# Properties predicted by machine learning for possibly hypothetical materials (not first-principles results)

Calculations on GaCr3Se5 (C2/m) with ML-r2SCAN yield an electronic dielectric permittivity εel (r2SCAN meta-GGA) of 12.2.
Calculations on NiSb2S6 (Pbcn) with ML-HSE06, on the structure from r2SCAN+U yield a high-frequency dielectric constant of 9.5.
With ML-HSE06, we obtain for NbGa2HO6 (P-1) a high-frequency dielectric constant of 3.84.
Calculations on ZnAlF5 (C2/c) with ML-HSE06 yield a high-frequency dielectric constant of 2.02.